monoclinic intermetallic La₂PtCu₂ (space group C2/m) / ML-r²SCAN / total solar absorptance of an opaque surface: 41.2 %
Fe2PdAg (space group I4/mmm) / ML-r²SCAN / total solar absorptance of an opaque surface: 32.7 %